Surrogate-model predictions for materials that may not exist

La3CaN (space group Cmmm) | ML-r2SCAN meta-GGA | ρ(300 K) 91 μΩ·cm
Ti2B25 (space group P-4n2) | ML-r2SCAN meta-GGA | B0 236 GPa
Nb2Cs5S4Cl9 (space group Immm), Ni interstitial defect, Δμ at the growth limit of lowest defect ΔHf | ML-r2SCAN+rVV10 with HSE06 band edges (remark: further charges may be stable) | ΔHf (EF = E_VBM + Eg/2) 1.6 eV
InAs (indium arsenide) (space group F-43m), S substituting for As, Δμ at the growth limit of lowest defect ΔHf | ML-r2SCAN+rVV10 with HSE06 band edges (remark: further charges may be stable) | ΔHf (EF = E_VBM + Eg/2) -0.1 eV
TiFe14Pd (space group Cmmm) | ML-r2SCAN meta-GGA | B0 169 GPa
Rh(001) on Ti-ended Ti2SC(0001) (211 MAX structure) | ML-r2SCAN+rVV10 (remark: this method failed a lab check) | ideal work of separation (W_sep) 5.9 J/m^2
Ru7PdCoV7 (space group Pm), (1 0 0) facet | ML-r2SCAN meta-GGA | specific surface energy 2.6 J/m^2
YbAs (ytterbium arsenide) (space group P63mc), one arsenic and one ytterbium atom with their lattice sites swapped, charge: 0 | ML-r2SCAN+rVV10 | defect formation energy E_form of a closely spaced antisite pair 4.9 eV